Surrogate-model predictions

estimated r²SCAN+rVV10 predicts that CoGe(100)/Sn(100) has an interfacial work of separation of 1.88 J m-2. estimated r²SCAN+rVV10 predicts that Hf3Ge(110)/body-centered cubic W(110) has an interfacial work of separation of 5.05 J m-2. estimated r²SCAN+rVV10 gives V3Sb(111)/CaH2(001) (remark: this method failed a lab check: work of separation) an interfacial work of separation of 2.02 J m-2. estimated r²SCAN+rVV10 predicts that PaIr3(100)/PbTe(100) (remark: this method failed a lab check: work of separation) has an interfacial work of separation of 2.4 J m-2. estimated r²SCAN+rVV10 predicts that Ni(111) on KCl(110) (rock salt structure) (remark: this method failed a lab check: a work of adhesion's change between two substrates) has an interfacial work of separation of 0.57 J m-2. estimated r²SCAN+rVV10 predicts that P41212 Ti5Si4(001) on Fm-3m ThGe(100) has an interfacial work of separation of 2.22 J m-2. estimated r²SCAN+rVV10 predicts that Pt2Si(101)/trigonal La2O3(01-11) (remark: this method failed a lab check: work of separation) has an interfacial work of separation of 1.1 J m-2. estimated r²SCAN+rVV10 predicts that Pd(100)/YbSi2(11-20) has an interfacial work of separation of 3.7 J m-2. estimated r²SCAN+rVV10 predicts that Hf(0001)/V5Si3(110) has an interfacial work of separation of 4.31 J m-2. estimated r²SCAN+rVV10 gives Nb3Se4(10-10)/MnIr(110) an interfacial work of separation of 2.1 J m-2. estimated r²SCAN+rVV10 predicts that Fm-3m HfN(100) on Pm-3m Cu3Au(110) has an interfacial work of separation of 2.38 J m-2. estimated r²SCAN+rVV10 predicts that MgAg(100)/LiTa3O8(110) (remark: this method failed a lab check: work of separation) has an interfacial work of separation of 0.98 J m-2. estimated r²SCAN+rVV10 predicts that Pt2B(0001)/ZrSi2(010) has an interfacial work of separation of 4.13 J m-2. estimated r²SCAN+rVV10 predicts that ThNi2(10-11)/PrBr3(10-10) (remark: this method failed a lab check: work of separation) has an interfacial work of separation of 0.62 J m-2. estimated r²SCAN+rVV10 predicts that Mo3Ga(100)/HfH2(112) has an interfacial work of separation of 4.22 J m-2. estimated r²SCAN+rVV10 gives Ti2N(110)/InN(0001)B (remark: this method failed a lab check: work of separation) an interfacial work of separation of 4.52 J m-2. estimated r²SCAN+rVV10 predicts that the W(110)/PdCoO2(01−11) interface (remark: this method has passed no lab check, and failed one on pairs that react) has an interfacial work of separation of 3.7 J m-2. estimated r²SCAN+rVV10 predicts that Ca(110)/TiC(100) has an interfacial work of separation of 1.42 J m-2. estimated r²SCAN+rVV10 predicts that Zr5Te4(100)/NbIr3(110) has an interfacial work of separation of 3.24 J m-2. estimated r²SCAN+rVV10 predicts that Al3Sc(111) on BaO(001) (rock salt structure) (remark: this method failed a lab check: a work of adhesion's change between two substrates) has an interfacial work of separation of 0.82 J m-2. estimated r²SCAN+rVV10 gives Rh(111)/TiB(101) an interfacial work of separation of 5.59 J m-2. estimated r²SCAN+rVV10 predicts that P63/mmc Tm(0001) on P-6m2 NbN(10-10) has an interfacial work of separation of 3.81 J m-2. estimated r²SCAN+rVV10 gives Ag(111)/InTe(111) an interfacial work of separation of 1.3 J m-2. estimated r²SCAN+rVV10 predicts that the Os(0001)/ThO2(110) interface (remark: this method failed a lab check: a work of adhesion's change between two substrates) has an interfacial work of separation of 1.11 J m-2.